Rough figures, taken from calculations and perturbed at random

With approximate HSE, we obtain for the N_{O}–V_{Al} pair in α-Al₂O₃ (R3̄c) (remark: N_O–v_Al(+2) can rearrange into a lower defect; N_O–v_Al can rearrange into a lower defect; v_Al can rearrange into a lower defect) a binding energy (positive if they attract) (N_O(+2) + v_Al(0) → N_O–v_Al(+2)) of 5.46 eV.

With approximate HSE, we obtain for interstitial F next to interstitial H in wurtzite GaN (P63mc) (remark: F_i–H_i(+2) can rearrange into a lower defect; F_i–H_i can rearrange into a lower defect; F_i can rearrange into a lower defect) a binding energy (positive if they attract) (F_i(+1) + H_i(+1) → F_i–H_i(+2)) of 0.41 eV.

Calculations on Hᵢ in diamond cubic Si (Fd3̄m) with approximate HSE yield a transition level below conduction band (+1/-1) of 0.5 eV.

Calculations on the Sc_{Hf}–Si_{Hf} pair in baddeleyite-type HfO₂ with approximate HSE yield a transition level above valence band (-1/-2) of 4.88 eV.